| formula | symmetry | method | density [g/cm³] |
|---|---|---|---|
| Cs₃CaNbAlBr₂F₁₁ | C2/m | ML-DFT (r2SCAN) | 3.74 |